Estimates, from a fitted model

The ML-estimated melting point of VSeCl3 is roughly 500 K.
material=BaGe2Pt, property=ML-estimated enthalpy of formation ΔH_f, value=-0.95 eV/atom